Predictions of a model fitted to DFT for real and hypothetical materials (not calculations):

Task: estimate the ML-r2SCAN result for Pt₂Co₁₄FeMn₁₂Hf (P312).
Answer: cohesive energy 4.44 eV atom⁻¹

Task: estimate the ML-r2SCAN result for Pt₄Ca₄Ge₃ (C2/c).
Answer: cohesive energy 4.88 eV atom⁻¹

Q: What does ML-r2SCAN give for CoPt2Be (P4/mmm)?
A: The cohesive energy is 5.39 eV atom⁻¹.

Task: estimate the ML-r2SCAN result for ordered FeSi₀.₂₅Sn₁.₅Ge₀.₂₅ (Fd-3m).
Answer: cohesive energy 3.70 eV atom⁻¹

Q: What does ML-r2SCAN give for RhCa₆Sr₂Se (Fm-3m)?
A: The cohesive energy is 2.89 eV atom⁻¹.

Q: What does ML-r2SCAN+rVV10 give for Cs₂SiBr₅F (I4mm)?
A: The cohesive energy is 3.37 eV atom⁻¹.

Q: What does ML-r2SCAN give for Ga₃Zn₂Al₂Zr (P-1)?
A: The cohesive energy is 3.21 eV atom⁻¹.

Task: estimate the ML-r2SCAN result for PtRh₃Ca₂As₄ (P-4m2).
Answer: cohesive energy 4.60 eV atom⁻¹

Q: What does ML-r2SCAN give for Co₁₉Y₅P₁₂ (C2/m)?
A: The cohesive energy is 4.99 eV atom⁻¹.

Q: What does ML-r2SCAN+rVV10 give for K6NiGe4 (P63mc)?
A: The cohesive energy is 2.58 eV atom⁻¹.

Task: estimate the ML-r2SCAN result for Sn₄Ga₃CuSr₂ (P-4m2).
Answer: cohesive energy 3.22 eV atom⁻¹

Q: What does ML-r2SCAN give for Ni₁₅Co₂Na₂ (R-3m)?
A: The cohesive energy is 4.20 eV atom⁻¹.